Calculated results with some random noise added

| Compound | Symmetry | Case | Method | Remark | Binding energy (positive if they attract) (Fermi level at the host's own trapped hole's level) [eV] |
|---|---|---|---|---|---|
| monoclinic HfO2 | P21/c | Al on Hf's site next to Si on Hf's site | approximate HSE | the host may rearrange around Al_Hf–Si_Hf(+2); the host may rearrange around Al_Hf(+1) | 0.34 |